Properties predicted by machine learning:

1. 1L-WSe₂ contacted by CoSi₂(110): ML-r²SCAN+rVV10 with HSE06 band edges (remark: this method failed a lab check) E_c − E_F at the interface 0.86 eV
2. a-Ta-Ti-Si-Ga-O (cation ratio Ta:Ti:Si:Ga = 61:15:14:10): ML-r2SCAN meta-GGA (remark: a learned potential made the glass) total dielectric constant (electronic + ionic) 15.3
3. V₃CoBe₃B₂ (P6̄2m): ML-r2SCAN meta-GGA bulk modulus 217 GPa
4. BaNiO2 (Pnma), interstitial Ba: ML-HSE06 hybrid DFT (remark: further charges may be stable) E(0/-) - E_VBM 2.70 eV
5. Pt₇Cu/GaN(0001) interface: ML-r2SCAN meta-GGA γ_int 0.32 J/m²
6. Nb (P63/mmc), dilute Mn solute: ML-r2SCAN meta-GGA ΔH_sol (elemental solute reference) 0.15 eV
7. RbCuUS₃ (Cmcm): ML-r²SCAN+D4 ΔE_f -1.50 eV per atom
8. RaMnPF (C2/c): ML-r2SCAN meta-GGA m_e* 1.87 m0
9. junction between Ge₀.₁₈₇₅Si₀.₈₁₂₅ and Ge₀.₈₁₂₅Si₀.₁₈₇₅, (110) orientation, at the in-plane lattice constant of Si: ML-HSE06+SOC (remark: this method failed a lab check) barrier height for holes going from Si₀.₈₁₂₅Ge₀.₁₈₇₅ to Si₀.₁₈₇₅Ge₀.₈₁₂₅ -0.67 eV
10. CeYAl2O6 (R32): ML-HSE06 hybrid DFT predicted energy gap 3.96 eV
11. CaSnGeIrO₇ (C2/m): ML-r2SCAN meta-GGA shear modulus μ 53 GPa
12. Ge₂TeS (Pm), (110) face: ML-r²SCAN+rVV10 surface energy σ 0.31 J/m²
13. In3GaO6 (Ia-3), interstitial H, in the growth that favours it most: ML-r²SCAN with HSE06 band edges (remark: further charges may be stable) defect formation energy E^f for a mid-gap Fermi level -0.34 eV
14. MoSe₄ (P1): ML-r²SCAN+rVV10 shear modulus μ 14.7 GPa
15. RbGa₃F₈ (P1̄): ML-r²SCAN+rVV10 ΔE_f -2.79 eV per atom
16. BaBeH₂I₂ (P4/nmm): ML-r²SCAN+rVV10 hole effective mass m_h* 1.05 m0